Neural-network predictions for materials that may not exist (not calculations).

| Compound | Theory | Remark | φBn [eV] |
|---|---|---|---|
| YRh5 on GaN(000-1) | ML-r2SCAN with HSE06 band edges | this method failed a lab check | 0.67 |